Machine-learning estimates for real and hypothetical materials (not simulated directly):

We ran ML-DFT (r2SCAN) on the (001) surface of ZrHf3P2 (I4mm) and found that its adsorption energy of F by r2SCAN is -2.88 eV.